A fitted model's guesses:

crystal & symmetry & case & method & remark & result \\
\hline
BaAu₂SiS₄ & P422, #89 & point defect Hᵢ & ML-DD-RSH-CAM & further charges may be stable & transition level above valence band (+1/0) 1.4 eV \\
LiHf₄Sc₂CuN₈ & Cmmm, #65 & (010) surface & ML-DFT-r2SCAN & - & surface energy 1.3 J/m2 \\
CaMgB₂Te₇O₁₉ & P2/m, #10 & (201̄) surface, from the bulk band edges & ML-DFT-HSE06 & - & ionization energy 7.0 eV \\
Hf₂Zr₃Pd & C2/m, #12 & - & ML-DFT-r2SCAN & - & energy of formation -0.2 eV/atom \\
Pd₄Ag₄Au & I4/mmm, #139 & - & ML-DFT-r2SCAN & - & estimated band gap 0.0 eV \\
MoB contact to Si(100) & - & - & ML-DFT-r2SCAN & - & interface energy 1.7 J/m² \\
C12H16CoN2O8 & Imm2 & - & ML-DFT-HSE06 & - & estimated band gap 3.8 eV \\
melt-quenched amorphous Ni₆₀N₄₀ (at.%) & - & - & ML-DFT-r2SCAN & a learned potential made the glass & density 6.3 g/cm³ \\